Estimated by a model fitted to DFT

α-GaN, one C atom in place of a host N atom with La substituting for Ga as its nearest neighbour by estimated HSE06 (remark: shallow levels aren't counted) => +1/0 charge-state transition energy above the VBM 0.57 eV
bixbyite In2O3, vanadium in an interstitial position complexed with vanadium in an interstitial position by ML-estimated HSE06 (remark: shallow levels aren't counted) => transition level ε(3+/2+) measured from the VBM 1.69 eV